These calculated values have been blurred a little, so none is exact.

For the p-type Schottky barrier for the La3Pt/a-Al2O3 interface (remark: a learned potential made the glass; doubtful), the approximate r2SCAN with HSE06 band edges value is 4.93 eV.
The entry for trigonal Ag2F (10-10)/monoclinic Ta2O5 (100) (remark: this method failed a lab check: a barrier's change between two metals on one substrate) records the approximate r2SCAN+rVV10 with HSE06 band edges p-type Schottky barrier as 3.3 eV.
If you need the p-type Schottky barrier for the Ta3Mo/a-ZrO2 interface (remark: a learned potential made the glass; doubtful), approximate r2SCAN with HSE06 band edges gives about 3.6 eV.
Going by approximate r2SCAN with HSE06 band edges, the p-type Schottky barrier for the AlP (110)–Sc3RuC4 interface (remark: this method failed its lab check) should be 1.7 eV.
The approximate r2SCAN with HSE06 band edges functional places the p-type Schottky barrier for the BAs (001)–NbGa3 interface (remark: this method failed its lab check) at about 0.9 eV.
For the AlGaN2 (000-1)–MoSi2 interface (remark: this method failed its lab check), the p-type Schottky barrier at the approximate r2SCAN with HSE06 band edges level of theory is 3.36 eV.
For amorphous Sc0.8Si0.2O1.6 on Si (remark: a learned potential made the glass; this method failed its lab check), the approximate r2SCAN with hybrid band edges valence band offset Ev(Si) − Ev(Sc0.8Si0.2O1.6) is about 3.69 eV.
Checked the approximate r2SCAN+rVV10 with HSE06 band edges p-type Schottky barrier for tetragonal ZrSiS (001)/orthorhombic Sr2SnS4 (100) (remark: this method failed a lab check: a barrier's change between two metals on one substrate) and got 1.57 eV.
At the approximate r2SCAN with HSE06 band edges level, the p-type Schottky barrier for the InAs (110)–Lu interface (remark: this method failed a lab check: a barrier's change between two contacts on one III–V crystal; this method failed a lab check: a barrier's change between two nitrides or other such compounds on Si or Ge) is about 0.99 eV.
The approximate r2SCAN+rVV10 with HSE06 band edges functional places the p-type Schottky barrier for MAX-phase Ti2AlN (0001)/rhombohedral BaTiO3 (11-20) (remark: this method failed a lab check: a barrier's change between two metals on one substrate) at about 3.66 eV.
For reference, the approximate r2SCAN with HSE06 band edges p-type Schottky barrier for the AlAs (110)–Ti2Cu3 interface (remark: this method failed its lab check) is about 0.81 eV.
